Calculated results with some random noise added

Hf0.5Zr0.5O2 in hafnia's polar orthorhombic form, with Hf and Zr in alternate (001) planes, complex of substitutional Y on the Zr site and the W_Hf substitutional defect at nearest-neighbour separation; approximate HSE06 (remark: the host may rearrange around Y_Zr(+1)); pair binding energy for a Fermi level at the host's own trapped hole's level: 0.13 eV